Machine-learning estimates for real and hypothetical materials (not simulated directly):

With ML-r²SCAN+rVV10 with HSE06 band edges, we obtain for CuZn(110) on LiF(110) (rock salt structure) an electron barrier height of 5.93 eV.
Calculations on TiN(001) on MgCO3(10−14) (calcite structure) with ML-r²SCAN+rVV10 with HSE06 band edges yield an electron barrier height of 1.39 eV.
With ML-r²SCAN+rVV10 with HSE06 band edges, we obtain for Pb(111) on top of In₂O₃(112̄0) (corundum type) an electron barrier height of -0.61 eV.
With ML-r²SCAN+rVV10 with HSE06 band edges, we obtain for Pb(111) on top of matlockite-type LaOCl(001) an electron barrier height of 1.47 eV.
Calculations on Ga(010) on YF3(001) (β-YF3 structure) with ML-r²SCAN+rVV10 with HSE06 band edges yield an electron barrier height of 4.17 eV.
Calculations on Sb(0001) on BeAl2O4(100) (olivine structure) with ML-r²SCAN+rVV10 with HSE06 band edges yield an electron barrier height of 5.38 eV.
Calculations on Pt(001) on top of scheelite-type LiYF₄(101) with ML-r²SCAN+rVV10 with HSE06 band edges yield an electron barrier height of 5.20 eV.
Calculations on Os(0001) on top of rhombohedral perovskite-type LaAlO₃(101̄4) with ML-r²SCAN+rVV10 with HSE06 band edges yield an electron barrier height of 1.89 eV.
With ML-r²SCAN+rVV10 with HSE06 band edges, we obtain for Mo(110) on top of M′-fergusonite-type YTaO₄(010) an electron barrier height of 1.11 eV.
With ML-r²SCAN+rVV10 with HSE06 band edges, we obtain for Sb(0001) on top of thortveitite-type Y₂Si₂O₇(111) an electron barrier height of 3.27 eV.
Calculations on Co(0001) on top of HfO₂(100) (polar orthorhombic hafnia type) with ML-r²SCAN+rVV10 with HSE06 band edges yield an electron barrier height of 2.08 eV.
Calculations on La(001) on top of Al-terminated γ-LiAlO2-type LiAlO₂(101) with ML-r²SCAN+rVV10 with HSE06 band edges yield an electron barrier height of 2.00 eV.
With ML-r²SCAN+rVV10 with HSE06 band edges, we obtain for NiAl(110) on top of lithium niobate-type LiTaO₃(112̄0) an electron barrier height of 1.14 eV.
Calculations on Ru(0001) on top of andalusite-type Al₂SiO₅(001) with ML-r²SCAN+rVV10 with HSE06 band edges yield an electron barrier height of 3.71 eV.
With ML-r²SCAN+rVV10 with HSE06 band edges, we obtain for Bi(0001) on Sr-ended SrHfO3(101) (orthorhombic perovskite structure) an electron barrier height of 3.53 eV.
With ML-r²SCAN+rVV10 with HSE06 band edges, we obtain for In(101) on top of antifluorite-type Na₂O(111) an electron barrier height of 1.45 eV.